Estimated by a model fitted to DFT

According to ML-estimated r2SCAN+rVV10, a tetragonal V$_{3}$B$_{2}$(201)/cubic Cu$_{3}$NbSe$_{4}$(110) stack (remark: this method failed a lab check: work of separation) has a work of separation of 2.29 J/m².
According to ML-estimated r2SCAN+rVV10, a rhombohedral As(0001)/hexagonal Ta$_{2}$AlC(0001) stack has a work of separation of 2.38 J/m².
At the ML-estimated r2SCAN+rVV10 level, a body-centered cubic Li(110)/rhombohedral KNdTe$_{2}$(10$\bar{1}$4) stack (remark: this method failed a lab check: work of separation) shows a work of separation of 0.7 J/m².
At the ML-estimated r2SCAN+rVV10 level, P4/mmm FePt(001) on Pm-3m LaSn3(100) shows a work of separation of 3.02 J/m².
At the ML-estimated r2SCAN+rVV10 level, a SiO$_{2}$(110) (I$\bar{4}$2d)/cubic MgTe$_{2}$(100) stack shows a work of separation of 1.44 J/m².
According to ML-estimated r2SCAN+rVV10, a hexagonal GaN(10$\bar{1}$0)/cubic HfO$_{2}$(111) stack has a work of separation of 1.72 J/m².
At the ML-estimated r2SCAN+rVV10 level, Fd-3m ScNi2(111) on I-42d CuGaS2(101) (remark: this method failed a lab check: work of separation) shows a work of separation of 2.51 J/m².
According to ML-estimated r2SCAN+rVV10, P4/mbm Nb3Si2(111) on P63/mmc Ti3Al(0001) has a work of separation of 4.05 J/m².
At the ML-estimated r2SCAN+rVV10 level, a trigonal ZrTe$_{2}$(0001)/MAX-phase Ti$_{2}$GaN(0001) stack shows a work of separation of 1.97 J/m².
At the ML-estimated r2SCAN+rVV10 level, a cubic YSb(100)/SiC(110) (F$\bar{4}$3m) stack (remark: this method failed a lab check: work of separation) shows a work of separation of 1.94 J/m².
At the ML-estimated r2SCAN+rVV10 level, a tetragonal CoPt(101)/cementite-type Cr$_{3}$C(010) stack shows a work of separation of 5.49 J/m².
According to ML-estimated r2SCAN+rVV10, a tetragonal Nb$_{4}$O$_{5}$(100)/cubic Pd$_{3}$Sn(100) stack has a work of separation of 3.39 J/m².
At the ML-estimated r2SCAN+rVV10 level, a hexagonal NbB$_{2}$(10$\bar{1}$1)/orthorhombic PtGe$_{2}$(110) stack shows a work of separation of 1.6 J/m².
According to ML-estimated r2SCAN+rVV10, a cubic RuAl(100)/cubic Ir(100) stack has a work of separation of 5.43 J/m².
At the ML-estimated r2SCAN+rVV10 level, a tetragonal Pb$_{2}$ZrTiO$_{6}$(100) [perovskite (110)]/rhombohedral NaInS$_{2}$(10$\bar{1}$4) stack shows a work of separation of 0.76 J/m².
According to ML-estimated r2SCAN+rVV10, a hexagonal MgB$_{2}$(0001)/monoclinic Ca$_{3}$V$_{2}$O$_{8}$(100) stack (remark: this method failed a lab check: work of separation) has a work of separation of 0.99 J/m².
At the ML-estimated r2SCAN+rVV10 level, a monoclinic LuNbO$_{4}$(010)/orthorhombic Ca$_{3}$VN$_{3}$(100) stack shows a work of separation of 1 J/m².
At the ML-estimated r2SCAN+rVV10 level, the Au(001)/WO$_{2}$(100) interface (remark: this method has passed no lab check, and failed one on pairs that react) shows a work of separation of 1.46 J/m².
According to ML-estimated r2SCAN+rVV10, a hexagonal NbSe$_{2}$(0001)/monoclinic Pd$_{5}$B$_{2}$(201) stack has a work of separation of 1.41 J/m².
According to ML-estimated r2SCAN+rVV10, a monoclinic NbSb$_{2}$(001)/orthorhombic SnWO$_{4}$(010) stack (remark: this method failed a lab check: work of separation) has a work of separation of 1.22 J/m².
At the ML-estimated r2SCAN+rVV10 level, a delafossite PtCoO$_{2}$(01$\bar{1}$2)/NaCl-type NdTe(100) stack shows a work of separation of 2.16 J/m².
According to ML-estimated r2SCAN+rVV10, a cubic Laves phase LuIr$_{2}$(110)/rhombohedral CdCN$_{2}$(01$\bar{1}$2) stack (remark: this method failed a lab check: work of separation) has a work of separation of 1.72 J/m².
At the ML-estimated r2SCAN+rVV10 level, a hexagonal Zr$_{5}$Al$_{3}$C(10$\bar{1}$0)/B1 KI(110) stack (remark: this method failed a lab check: work of separation) shows a work of separation of 0.46 J/m².
At the ML-estimated r2SCAN+rVV10 level, P63/mmc RhTe(10-10) on Pbam Ti9Se2(010) shows a work of separation of 1.56 J/m².